# Output of a DFT surrogate for possibly hypothetical materials

crystal & symmetry & method & effective mass of holes [m_e] \\
\hline
Rb2Fe6Te3H2Se5 & #4 & ML-r2SCAN+rVV10 & 4.1 \\